Surrogate-model predictions

{"formula": "monoclinic HfO2", "case": "complex of a substitutional Si impurity at the O site and a substitutional Be impurity at the Hf site (Si_{O}–Be_{Hf})", "xc": "surrogate HSE06", "remark": "shallow levels aren't counted", "transition level above valence band (0/-2) [eV]": 3.83}